Estimated by a model fitted to DFT

formula  functional  remark  work of separation per unit area [J/m²]
scandium monosulfide (100) (Fm-3m) deposited on cadmium selenide (110) (F-43m)  ML-estimated r2SCAN+rVV10  this method failed a lab check: work of separation  0.51
zirconium (10-11) (P6_3/mmc) deposited on hafnium (0001) (P6_3/mmc)  ML-estimated r2SCAN+rVV10  -  3.57
palladium (111) (Fm-3m) deposited on barium trisulfide (100) (P-42_1m)  ML-estimated r2SCAN+rVV10  this method failed a lab check: work of separation  1.61
Zr2InN (0001) (P6_3/mmc) deposited on zinc aluminate (111) (Fd-3m)  ML-estimated r2SCAN+rVV10  this method failed a lab check: work of separation  3.14